{"compound": "Zr3Cu4Ge2", "space_group": "P-62m", "system": "(21-31) surface", "method": "ML-DFT-r2SCAN", "surface energy [J/m²]": 2.0}
{"compound": "amorphous In56Al44 oxynitride with 15% N", "method": "ML-r2SCAN with HSE06's shift", "remark": "a learned potential made the glass; this method failed a lab check", "estimated Tauc gap [eV]": 2.6}
{"compound": "In0.6875Al0.3125As0.25P0.75/In0.625Al0.375As0.8125P0.1875 on InP(001)", "method": "ML-HSE06 + spin-orbit coupling", "remark": "this method failed a lab check", "electron barrier from the first layer into the second [eV]": -0.2}
{"compound": "In (001) contact to PtSe2 monolayer", "method": "ML-r2SCAN+rVV10", "unrelaxed work of separation [J/m²]": 0.5}
{"compound": "amorphous Zr45Si35Ba20 oxide", "method": "ML-r2SCAN+rVV10", "remark": "a learned potential made the glass", "Young's modulus [GPa]": 79}
{"compound": "K2AgAuCl6", "space_group": "I4/mmm", "system": "Ag and Au on each other's sites, charge: 0", "method": "ML-r2SCAN+rVV10", "energy to exchange two nearby atoms [eV]": 0.3}
{"compound": "U2Fe3Si4Sb3Ru10", "space_group": "P4/mmm", "method": "ML-DFT-r2SCAN", "estimated band gap [eV]": 0.0}
{"compound": "amorphous Si65Sr18Al12Zr5 oxide", "method": "ML-r2SCAN with HSE06's shift", "remark": "a learned potential made the glass; this method failed a lab check", "estimated Tauc gap [eV]": 6.1}
{"compound": "SiO(SO3)", "space_group": "Pnma", "system": "(101) slab", "method": "ML-DFT-r2SCAN", "surface energy [J/m²]": 0.3}
{"compound": "Ca-doped Cu at 500 K", "method": "ML-DFT-r2SCAN", "free energy of segregation to grain boundaries [eV]": -1.4}
{"compound": "amorphous Hf60Zr37La3 oxide", "method": "ML-r2SCAN with HSE06's shift", "remark": "a learned potential made the glass; this method failed a lab check", "estimated Tauc gap [eV]": 5.2}
{"compound": "Sc3IrLa", "space_group": "Cmcm", "method": "ML-DFT-r2SCAN", "bulk modulus [GPa]": 62}